Y8Li12Rb3CsS20 (space group #63) | ML-HSE06 | predicted E_gap 3.18 eV
Th(WS3)2 (space group P21/c), temperature: 300 | ML-r2SCAN+rVV10 | isotope-pure κph at T = 300 K, averaged over directions (BTE, r2SCAN) 6.1 W/m·K
glassy SiTeSe (atomic ratio Si:Te:Se = 29:33:38) | ML-r2SCAN (remark: a learned potential made the glass) | static dielectric constant 7.9
single-layer MoS2–a-Zr0.9Sc0.1O1.95 interface | ML-r2SCAN with hybrid band edges (remark: a learned potential made the glass; this method failed a lab check) | conduction band offset (CBO, the insulator relative to the semiconductor) 1.94 eV
Hf3Zr3TiMn4NbRu4 (space group Imm2) | ML-r2SCAN | shear modulus 82 GPa
V3TaTi6O22 (space group #1), tantalum-on-titanium antisite defect | ML-HSE06 (remark: further charges may be stable) | acceptor level (0/1-) above Ev 3.44 eV
I41/amd Sn(110) on P42/nmc Zn3P2(001) | ML-r2SCAN+rVV10 with HSE06 band edges (remark: this method failed a lab check) | n-SBH 0.91 eV
spinel-type MgAl2O4 (001)/Cr (110) interface | ML-r2SCAN+rVV10 (remark: this method failed a lab check) | interfacial work of separation 1.08 J m⁻²
SbB7O12 (space group #2) | ML-r2SCAN | shear modulus 19.3 GPa
amorphous Hf46Al33Co21 oxide | ML-r2SCAN (remark: a learned potential made the glass) | static dielectric constant 15.0
IrTi on a-SiO2 | ML-r2SCAN (remark: a learned potential made the glass; this method failed a lab check) | effective work function (EWF) 3.95 eV
glassy Si–Al–Y–O (20.5 at.% Si, 11.5 at.% Al, 3.9 at.% Y and 64.1 at.% O) | an ML model of a learned potential | volumetric mass density 2.69 g/cc